* Cs3RbZn2Cl8 (space group P-3m1): ML-r²SCAN+rVV10 hole eff. mass 6.2 m₀
* Ca3U3CrF21 (space group Immm): ML-r²SCAN+U hole eff. mass 22.4 m₀
* ordered Cs2.5Rb2.5TlS4 (space group P222_1): ML-DFT (r2SCAN) hole eff. mass 8.6 m₀
* Na2SiTeSe2 (space group Cmc21): ML-r²SCAN+rVV10 hole eff. mass 1.32 m₀
* Cs3AsS3 (space group P2_13): ML-r²SCAN+rVV10 hole eff. mass 17.3 m₀
* C12H8CaN2O6 (space group P2_1/c): ML-r²SCAN+rVV10 hole eff. mass 10.3 m₀
* BeIn2GeAs4 (space group I-4): ML-HSE06 with spin-orbit coupling where it matters, averaged at 300 K, over all directions HSE06 mean hole effective mass mh* 0.314 m₀
* Sm2(C2O4)(HVO3)2·4H2O (space group P-1): ML-DFT (r2SCAN) hole eff. mass 16.4 m₀
* TiScO3 (space group P2_12_12): ML-r²SCAN+U hole eff. mass 11.7 m₀
* Cd12Be3ZrY2K2Se21 (space group C2): ML-r²SCAN+rVV10 hole eff. mass 1.22 m₀
* C7H6AgNO2 (space group P-1): ML-r²SCAN+rVV10 hole eff. mass 5.4 m₀
* GaTi11O16 (space group P2/m): ML-r²SCAN+U hole eff. mass 8.2 m₀
* Mg2SbRhSe4S (space group Pnma): ML-DFT (r2SCAN) hole eff. mass 1.11 m₀
* Na3NpO4(O2) (space group P21/c): ML-DFT (r2SCAN) hole eff. mass 6.5 m₀
* ordered TaMnAl0.5Ga0.5O6 (space group P2): ML-r²SCAN+U hole eff. mass 3.8 m₀
* U3LiO8 (space group Amm2): ML-r²SCAN+U hole eff. mass 27.1 m₀
* InSr2CaO4F (space group I4/mcm): ML-DFT (r2SCAN) hole eff. mass 1.86 m₀
* FeGeBi2O6 (space group P-1): ML-r²SCAN+U hole eff. mass 14.1 m₀
* Ni3Mg3Ge2F16 (space group Cm): ML-DFT (r2SCAN) hole eff. mass 10.5 m₀
* CrNiLa2O6 (space group P-1): ML-r²SCAN+U hole eff. mass 3.4 m₀
* MoMnLi4O6 (space group C2): ML-r²SCAN+U hole eff. mass 6.4 m₀
* CdCa2P2 (space group Cmc2_1): ML-r²SCAN+rVV10 hole eff. mass 0.54 m₀
* Au3GdO6 (space group C2/c): ML-DFT (r2SCAN) hole eff. mass 2.61 m₀
* Cs2I2Br (space group C2/m): ML-r²SCAN+rVV10 hole eff. mass 3.8 m₀